compound, space group, system, method, remark, result
NbTa2C3, Immm, -, ML-DFT (PBEsol), -, bulk modulus B 339 GPa
V7As3, P6_3mc, -, ML-r2SCAN meta-GGA, -, estimated electronic band gap 0.00 eV
K2Li2SiO4, R3, -, ML-r2SCAN meta-GGA, -, m_h* 9.1 m_0
Li5InSe4, P2_1/m, -, ML-HSE06+D3, -, estimated electronic band gap 2.74 eV
KSr3SbO6, C2/c, -, ML-r2SCAN meta-GGA, -, electron effective mass 0.43 m_0
LuAsO3, Pnma, "Lu and As on each other's sites, charge: 0", ML-r2SCAN meta-GGA, -, swap energy ΔE_swap for two nearby atoms 2.45 eV
V2IBr5, P1, -, ML-r2SCAN+U+rVV10, -, electron effective mass 14.7 m_0
Ca3BiN, Pm-3m, -, ML-r2SCANh, -, ε(0) 22.7
CsAsF6, R-3, -, ML-r2SCAN meta-GGA, without LO-TO splitting, highest phonon wavenumber at q = 0 (without LO–TO splitting) 685 cm⁻¹
amorphous Sb81Y19 oxide, -, -, an ML model of a learned potential, -, density ρ 4.56 g/cc
Zr0.9Sm0.1O1.95 on top of GaN, -, -, ML-r2SCAN with hybrid band edges, a learned potential made the glass; this method failed a lab check; 4f levels left out, CBO (Zr0.9Sm0.1O1.95 relative to GaN) 1.34 eV
"AlGaAs (Al content 68.75%)–Ge heterointerface, (001) orientation, at the in-plane lattice constant of Si0.9375Sn0.0625", -, -, ML-HSE06 + SOC, this method failed a lab check, CBO (Ge relative to Al0.6875Ga0.3125As) 0.02 eV